Approximate values from a learned model.

ML-r2SCAN gives Zr–Nb–B metallic glass (69 at.% Zr, 13 at.% Nb and 18 at.% B) (remark: a learned potential made the glass) a density of 6.54 g/cm³. ML-r2SCAN+rVV10 predicts that a-HfZrSiTaO<sub>x</sub> (Hf:Zr:Si:Ta = 75:11:8:6) (remark: a learned potential made the glass) has a density of 8.43 g/cm³. ML-r2SCAN+rVV10 gives a-Ge–As–Te–Se (16 at.% Ge, 4 at.% As, 33 at.% Te and 47 at.% Se) (remark: a learned potential made the glass) a density of 4.76 g/cm³. ML-r2SCAN+rVV10 gives a-GaTiGeTaO<sub>x</sub> (Ga:Ti:Ge:Ta = 34:28:26:12) (remark: a learned potential made the glass) a density of 4.86 g/cm³.